This document contains no calculations or measurements, only machine-learned estimates of what each named method would give. Some random noise has been added.

The table lists the estimated HSE06 pair binding energy for SiGe, ordered as zinc blende (the real alloy is random) containing a single vanadium atom replacing Ge and an interstitial Ag atom as nearest neighbours (remark: all defects neutral) as 1.7 eV.
The estimated HSE06 binding energy (neutral pair relative to its separate neutral parts, positive if bound) for the first-neighbour pair formed by substitutional Na on the Ge site and Cd on the Si sublattice in SiGe (F-43m) is 1.53 eV.
The neutral complex binding energy obtained with estimated HSE06 for the 1NN complex of an extra Al atom between lattice sites with the Cu_Ga substitutional defect in GaSb is about 1.83 eV.
Method: estimated HSE06; property: defect-pair binding energy (all species neutral, positive for attraction); structure: the vanadium interstitial and a single Zr interstitial on neighbouring sites in In0.5Ga0.5As, with In and Ga in alternate (001) planes (the real alloy is mostly random); value: 1.2 eV.
The value we adopt for the estimated r2SCAN minimum segregation energy (interface minus semiconductor interior, at the most favourable site) of the B-on-Si substitution at the interface between W5Si3 (W5Si3 type) and Si(111) (remark: an idealized interface) is -0.9 eV.
We consider S-ended 211 MAX-type Ti2SC(0001) coated with Sb(0001), with 3.8 P atoms per square nanometre at the boundary (remark: not checked against measurements), for which the estimated r2SCAN film-substrate work of separation (including relaxation, with the impurity remaining on the surface where it is more stable) is 0.0 J/m2.
In the case of an interstitial Ru atom directly beside Cr at a site normally held by Ti in TiO2 (P42/mnm), the neutral-state binding energy from estimated HSE06 is 2.8 eV.
The relaxed work of separation (cost per unit area of detaching the film, with the impurity on the more favourable face) for a film of Cr(110) on X2 oxyorthosilicate-type Y2SiO5(001) with 3.5e14 Zr atoms per square centimetre at the interface (remark: this method failed a lab check: a work of adhesion's change between two substrates), according to estimated r2SCAN+rVV10, is 2.2 J/m2.
Within the estimated HSE06 approximation, the defect-defect binding energy for interstitial N next to In at a site normally held by Sr in SrTiO3 (remark: all defects neutral) takes the value 3.35 eV.
At the estimated r2SCAN+rVV10 level, the relaxed interfacial work of separation for a layer of Ir(111) on a substrate of LaPO4(001) (monazite structure) with H impurities at 3.3e14 cm⁻² sandwiched between them (remark: this method failed a lab check: a work of adhesion's change between two substrates) is 0.8 J/m².
If estimated r2SCAN is used for the Bi(0001)/Ti-ended aluminium diboride-type TiB2(0001) interface after the addition of a sheet density of 1.3e15 S atoms per cm² (remark: not checked against measurements), the resulting relaxed work of separation (impurity left on the energetically preferred surface) is 0.4 J/m².
We consider F occupying one O site next to Re occupying one Al site in α-Al2O3, for which the estimated HSE06 pair binding strength (energy by which the neutral pair lies below its separate neutral constituents) is about 1.30 eV.
Result for Cu(111) deposited over 10.2 atoms of Si per square nanometre on orthorhombic perovskite-type LaScO3(100) (remark: not checked against measurements), estimated r2SCAN level, separation energy per unit area (after relaxation, impurity kept on the side that minimizes the energy): 1.4 J/m².
The short answer is that the estimated r2SCAN relaxed work of separation for Be(0001) bonded to rock salt-type KBr(110) with 3.9 atoms of S per square nanometre in between (remark: not checked against measurements) is about 0.2 J/m².
The estimated HSE06 functional places the pairing energy (isolated neutral defects minus neutral pair, positive if bound) for a pair of adjacent defects in SiGe comprising interstitial Zn and Na at an interstitial site at about 1.0 eV.
The pair binding energy obtained with estimated HSE06 for the Sb-on-Zn substitution adjacent to Cr occupying one Zn site in ZnSe (remark: all defects neutral) is 1.1 eV.
Turning to the nearest-neighbour pair of one Pt atom in an interstitial position and one Bi atom in place of a host O atom in wurtzite BeO, the estimated HSE06 binding energy (energy released when two neutral defects form a neutral pair) amounts to 6.3 eV.
Estimated r2SCAN puts the interface segregation energy (lowest-energy interface site minus semiconductor bulk site) for one B atom in an interstitial position at an interface site in the Er/Si(001) stack (remark: an idealized interface) at about -4.4 eV.
